Estimated by a model fitted to DFT

When the ThGe(100)/barium zincate (01-12) interface is calculated with ML-predicted r2SCAN+rVV10 (remark: this method failed a lab check: work of separation), the work per unit area to separate the interface into two free surfaces is 1.9 J m⁻².
We ran ML-predicted r2SCAN+rVV10 on the strontium hydride (001)/indium vanadate (010) interface and found that its work per unit area to separate the interface into two free surfaces is 1.3 J m⁻².
When lanthanum oxide (0001) with a potassium(110) overlayer is calculated with ML-predicted r2SCAN+rVV10 (remark: this method failed a lab check: a work of adhesion's change between two substrates), the reversible work per unit area to separate the interface into two free surfaces is 0.4 J m⁻².
When the Ti2GaN(10-10)/barium sulfide (100) interface is calculated with ML-predicted r2SCAN+rVV10 (remark: this method failed a lab check: work of separation), the work per unit area to separate the interface into two free surfaces is 0.8 J m⁻².
We ran ML-predicted r2SCAN+rVV10 on the silica(101) [P4_12_12]/ZnPtF6(12-32) interface and found that its work per unit area to separate the interface into two free surfaces is 1.9 J m⁻².
We ran ML-predicted r2SCAN+rVV10 on the Ta3Al2C(100)/Mo3Ge(100) interface and found that its work per unit area to separate the interface into two free surfaces is 5 J m⁻².
We ran ML-predicted r2SCAN+rVV10 on the potassium tantalate (110)/zinc oxide (11-20) interface and found that its work per unit area to separate the interface into two free surfaces is 1.2 J m⁻².
When the ErMg(100)/bismuth(0001) interface is calculated with ML-predicted r2SCAN+rVV10, the work per unit area to separate the interface into two free surfaces is 1.9 J m⁻².
We ran ML-predicted r2SCAN+rVV10 on the Ta2GaC(0001)/zirconium trialuminide (001) interface and found that its work per unit area to separate the interface into two free surfaces is 4.3 J m⁻².
When the HfSiS(001)/A15 tungsten(100) interface is calculated with ML-predicted r2SCAN+rVV10, the work per unit area to separate the interface into two free surfaces is 2.6 J m⁻².
We ran ML-predicted r2SCAN+rVV10 on the ScNi2(100)/Mo5Ge3(100) interface and found that its work per unit area to separate the interface into two free surfaces is 3.1 J m⁻².
When the chromium tetraboride (001)/TbMg(111) interface is calculated with ML-predicted r2SCAN+rVV10, the work per unit area to separate the interface into two free surfaces is 3.3 J m⁻².
When the Sc5Si3(10-10)/indium(110) interface is calculated with ML-predicted r2SCAN+rVV10, the work per unit area to separate the interface into two free surfaces is 2.2 J m⁻².
We ran ML-predicted r2SCAN+rVV10 on the cobalt aluminide (100)/dititanium nitride (111) interface and found that its work per unit area to separate the interface into two free surfaces is 5.9 J m⁻².
We ran ML-predicted r2SCAN+rVV10 on Si-terminated trivanadium silicide (111) with a beryllium(0001) overlayer (remark: this method has passed no lab check, and failed one on pairs that react) and found that its reversible work per unit area to separate the interface into two free surfaces is 3.3 J m⁻².
We ran ML-predicted r2SCAN+rVV10 on the zirconium nitride (100)/Sc3InN(110) interface and found that its work per unit area to separate the interface into two free surfaces is 1.7 J m⁻².